Estimated by a model fitted to DFT

| Crystal | Symmetry | System | Functional | Remark | Result |
|---|---|---|---|---|---|
| GaSb | F-43m | vacancy-mediated carbon diffusion, zinc-blende, on Ga's site, paired with a vacancy of Ga, charge 0 | estimated r2SCAN | - | kinetic barrier to long-range diffusion 2.21 eV |
| alpha-Al2O3 | - | defect pair of the vanadium interstitial and Sn at the Al position | ML-estimated DFT-HSE06 | shallow levels aren't counted | (4+/3+) charge transition level above the VBM 1.77 eV |
| zinc-blende ZnSe | - | substitutional As on the Zn sublattice next to an extra, interstitial Zn atom | ML-HSE06 | - | pair binding energy (As_Zn(-1) + Zn_i(+2) → As_Zn–Zn_i(+1)) 1.73 eV |
| bulk hexagonal BN | - | complex of molybdenum substituting for boron and a chlorine interstitial | ML-estimated HSE06 | - | binding energy for Mo_B(-1) + Cl_i(-1) → Mo_B–Cl_i(-2) 1.07 eV |
| germanium | - | As_Ge-F_Ge complex | surrogate HSE06 | shallow levels aren't counted | +1/0 charge-state transition energy above the VBM 0.28 eV |
| wurtzite GaN | - | Cd occupying one Ga site and the Na_i defect side by side | estimated HSE06 | - | Fermi-level-dependent binding energy at mid-gap 0.63 eV |
| monoclinic ZrO2 | - | first-neighbour pair formed by Ge occupying one Zr site and a single In atom replacing Zr | ML-estimated HSE06 | - | neutral-state association energy 0.47 eV |
| monoclinic HfO2 | P21/c | Be on the Hf sublattice immediately neighbouring Ca occupying one Hf site | surrogate HSE06 | shallow levels aren't counted | +1/0 level, VBM-referenced 0.6 eV |
| 4H-SiC | P63mc | nearest-neighbour configuration of a vacancy left by a missing C atom and Re on the C sublattice | ML-estimated HSE06 | - | binding energy with the Fermi level at mid-gap 2.23 eV |
| bulk 2H-WS2 | - | P interstitial with charge -1 | surrogate r2SCAN | - | hopping barrier for long-range diffusion 1.08 eV |
| alpha-quartz SiO2 | - | Sc_Si substitutional defect immediately neighbouring substitutional Mg on the Si site | ML-estimated HSE06 | - | association energy for Mg_Si(0) + Sc_Si(-1) → Mg_Si–Sc_Si(-1) 1.7 eV |
| bromellite (BeO) | - | complex of C in place of one Be atom and Lu in place of one Be atom | surrogate HSE06 | - | charge-neutral pair binding energy 2.68 eV |
| bixbyite In2O3 | Ia-3 | As_In-W_In pair | ML-HSE06 | - | binding energy when E_F lies at the conduction band's bottom 0.66 eV |
| zinc-blende GaAs | - | substitutional Ni on the Ga sublattice beside Ga in place of one As atom | ML-estimated HSE06 | shallow levels aren't counted | transition level above valence band (+1/0) 0.19 eV |
| rhombohedral LaAlO3 | R-3c | one Li atom in an interstitial position and O at a site normally held by Al side by side | estimated HSE06 | shallow levels aren't counted | CBM-referenced depth of ε(+2/+1) 2.78 eV |
| fluorite CaF2 | - | mobile interstitial I in the -1 charge state | surrogate r2SCAN | - | long-range migration barrier 0.96 eV |
| β-Ga2O3 | - | single C interstitial and In occupying one Ga site side by side | ML-estimated HSE06 | - | binding energy evaluated at the host's own trapped hole's level -0.04 eV |
| zinc-blende Si0.5Ge0.5 | - | vanadium substituting for Ge complexed with C substituting for Si, ordered alloy | estimated HSE | - | binding energy of the complex for EF = Ev + Eg/2 (positive means attraction) 0.34 eV |
| bixbyite Y2O3 | - | nearest-neighbour configuration of an extra Cu atom between lattice sites and Hf on the Y sublattice | ML-estimated HSE06 | - | reaction energy gain for Hf_Y(-1) + Cu_i(-1) → Hf_Y–Cu_i(-2) 0.29 eV |
| HfZrO4 | Pc | nearest-neighbor pair of a H_i interstitial and B replacing a Hf atom, an ordered alloy | ML-estimated HSE06 | shallow levels aren't counted | (+1/0) level measured from the valence band maximum 0.77 eV |
| ZnTe | F-43m | Be on Zn's site next to interstitial vanadium (V, which isn't a vacancy) | surrogate HSE06 | shallow levels aren't counted | trap level E_t − E_v (0/−1) 2.2 eV |
| rutile TiO2 | - | indium substituting for titanium complexed with a vanadium interstitial | ML-estimated hybrid DFT (HSE06) | shallow levels aren't counted | ε(1+/0) − E_v 2.73 eV |
| orthorhombic NiSi | - | As_Ni bound to a nearest-neighbour Ni vacancy | surrogate r2SCAN | - | diffusion barrier 2.33 eV |
| YF3 | Pnma | As(i)(+5), orthorhombic | surrogate r2SCAN | - | diffusion barrier 2.13 eV |